Crystal, Symmetry, System, Functional, Remark, Result
"Hf–Si–O–N glass (29.6 at.% Hf, 8.8 at.% Si, 30.8 at.% O and 30.8 at.% N)", -, -, ML-r2SCAN with HSE06's shift, a learned potential made the glass; this method failed a lab check, estimated E_Tauc 3.51 eV
monoclinic YP₅O₁₄ (yttrium pentaphosphate), "C2/c, no. 15", chlorine incorporated on the oxygen sublattice, ML-DD-RSH-CAM, further charges may be stable, transition level ε(+/0) measured from the VBM 6.49 eV
VGe₂ deposited on GaN(101̄0), -, -, ML-r2SCAN with HSE06 band edges, this method failed a lab check, Ec − EF at the interface 0.75 eV
monoclinic In₆AsTe₃S₂, "C2/m, no. 12", -, ML-r2SCAN+rVV10, -, modulus of elasticity in shear 24.8 GPa
tetragonal Cu₂ZnSnSe₄ (CZTSe), "I4̄, no. 82", aluminum incorporated on the tin sublattice, ML-r2SCAN with HSE06 band edges, further charges may be stable, transition level ε(0/-) measured from the VBM 0.02 eV
monoclinic AgCO₂ (silver oxalate), "P2₁/c, no. 14", strontium incorporated on the silver sublattice, "an ML model of the study of a defect (r2SCAN, against HSE06's band edges)", further charges may be stable, "E_form (mid-gap Fermi level, growth conditions favoring the defect) 1.93 eV"
Mg6TiO8, Fm-3m, Cl on O's site, ML-r2SCAN with HSE06 band edges, further charges may be stable, transition level ε(+/0) measured from the VBM 4.43 eV
trigonal La₃Co₅ZrO₁₄, "P321, no. 150", -, ML-r2SCAN meta-GGA, -, average electron effective mass 3.9 mₑ
La2GeO2S3, Pnma, -, ML-r2SCAN meta-GGA, -, αV/3 at 300 K 12.1 ×10⁻⁶ K⁻¹
interface of CdS with HgₓMg₁₋ₓS (x = 0.3125) on GaAs(001), -, -, ML-HSE06 with spin–orbit coupling, this method failed a lab check, barrier height for holes going from CdS to Hg₀.₃₁₂₅Mg₀.₆₈₇₅S 0.24 eV
monoclinic KMg₂(BF₄)F₄, "P2₁/m, no. 11", -, ML-r2SCAN meta-GGA, -, clamped-ion dielectric permittivity ε(∞) 1.86
amorphous Ta55Sr32Ti13 oxide, -, -, ML-r2SCAN meta-GGA, a learned potential made the glass, static k value 16.6